Surrogate-model predictions

Calculations on interstitial As (As_i) diffusion in zinc oxide (ZnO) (charge state +1) with ML-estimated r2SCAN meta-GGA yield a migration barrier of 0.94 eV.
With ML-predicted HSE06 hybrid DFT, we obtain for interstitial Ni (Ni_i) diffusion in tetragonal ZrO2 (space group P42/nmc) (charge state +2) a migration barrier of 2.14 eV.